ML-DFT (r2SCAN) gives CaScPdZn in Amm2 a θ$_D$ of 247 K.
ML-DFT (r2SCAN) gives InFeLa$_3$ in P6$_3$/mmc, #194 a θ$_D$ of 189 K.
ML-r2SCAN+U predicts that Ni$_9$Ga$_3$Na$_{11}$O$_{25}$ in R$\bar{3}$, #148 has a θ$_D$ of 590 K.
ML-DFT (r2SCAN) predicts that Zr$_5$Ga$_3$Cu$_2$GePt$_5$ in Pbam, #55 has a θ$_D$ of 330 K.
ML-DFT (r2SCAN) gives Eu$_3$Sr$_3$Si$_6$Ge$_8$ in Pmmm, #47 a θ$_D$ of 307 K.
ML-DFT (r2SCAN) gives GaRh3O6 in Cmmm a θ$_D$ of 486 K.
ML-r2SCAN+U+rVV10 gives LiWMoO$_{11}$P$_2$ in Cm, #8 a θ$_D$ of 426 K.
ML-r2SCAN+U predicts that Mg3Mn2O7 in P63/mmc has a θ$_D$ of 690 K.
ML-DFT (r2SCAN) gives Cu$_3$NiGa$_2$ in R$\bar{3}$m, #166 a θ$_D$ of 356 K.
ML-r2SCAN+U gives Ba3Co2RhO9 in C2 a θ$_D$ of 397 K.
ML-DFT (r2SCAN) predicts that Gd$_2$Si$_2$O$_7$ in C2/m, #12 has a θ$_D$ of 448 K.
ML-r2SCAN+rVV10 predicts that RbHg2F5 in P21/m has a θ$_D$ of 181 K.